According to ML-HSE06, NaCsSnF6 (No. 163) has an estimated Eg (direct) of 8.04 eV.
According to ML-r2SCAN, PdIVO6 (No. 6) has an estimated Eg (direct) of 0.75 eV.
According to ML-HSE06, Rb2CaAt2Cl2 (No. 139) has an estimated Eg (direct) of 4.37 eV.
According to ML-r2SCAN+rVV10, C10H18Al2Ti2O12 (No. 5) has an estimated Eg (direct) of 3.30 eV.
According to ML-HSE06, Bi6ZnO8(SO4)2 (Pbcm) has an estimated Eg (direct) of 4.09 eV.
According to ML-r2SCAN, RbO (R-3m) has an estimated Eg (direct) of 2.27 eV.
At the ML-r2SCAN+rVV10 level, C9H16O (P31) shows an estimated Eg (direct) of 5.86 eV.
According to ML-HSE06, TaTeSO6 (No. 163) has an estimated Eg (direct) of 1.19 eV.
At the ML-HSE06 level, CuC10N4H4S4Br2 (No. 2) shows an estimated Eg (direct) of 1.63 eV.
At the ML-HSE06 level, LiGa2SbTe2 (No. 119) shows an estimated Eg (direct) of 1.27 eV.
According to ML-r2SCAN, Rb2HfU3O12 (No. 166) has an estimated Eg (direct) of 2.12 eV.
At the ML-r2SCAN+rVV10 level, Cs2SrAt2Cl2 (I4/mmm) shows an estimated Eg (direct) of 4.01 eV.